Rough figures, taken from calculations and perturbed at random.

The predicted segregation energy (from the interior of In0.5Ga0.5As) for Mg_Al, Mg_Ga or Mg_In at the In0.5Al0.5As/In0.5Ga0.5As(001) interface (at a coverage of 0.72 × 10¹⁴ atoms cm⁻²), using approximate r2SCAN, is 0.05 eV.
In this work, the binding energy (positive if they attract) (N_O(+2) + v_Sc(0) → N_O–v_Sc(+2)) for N on O's site next to a vacancy of Sc in cubic Sc2O3 (Ia-3) at the approximate r2SCAN level is 5.33 eV.
Turning to I4/mmm bismuth oxytelluride (101) grown on Fd-3m germanium(111), the approximate r²SCAN+rVV10 with HSE06 band edges conduction offset (film less substrate) amounts to -1.2 eV.
Result for N on O's site next to a vacancy of La in rhombohedral LaAlO3 (R-3c), approximate r2SCAN level, transition level above valence band (-3/-4): about 2.26 eV.
If approximate r2SCAN is used for Al migration by the interstitial mechanism in SiC (P63mc, 4H, charge +1), the resulting upper bound on the migration barrier (in all three dimensions) is 1.26 eV.
Going by approximate r²SCAN with HSE06 band edges, the electron barrier for TiPt3 on an indium phosphide (001) substrate (remark: this method failed its lab check) should be 0.5 eV.
Q: What is the approximate r2SCAN migration barrier (along [0 0 1]) for beryllium interstitial migration in TiO2 (P42/mnm, rutile, charge state +2)? A: 0.14 eV.
The approximate r2SCAN functional places the binding energy (positive if they attract) (Al_Si(-1) + v_O(0) → Al_Si–v_O(-1)) for the Al_{Si}–V_{O} complex in hafnon (HfSiO4) at 0.16 eV.
Applied to Sb_Ge at the a-Ti0.50(Si,Ge)0.50/Si0.5Ge0.5 interface (layer 1, site 4, neighbors: 2 Ti + 2 Ge + 1 Si, sample 19), approximate r²SCAN (VASP, relaxed, spin orbit: False) gives the segregation energy from the bulk as -1.27 eV.
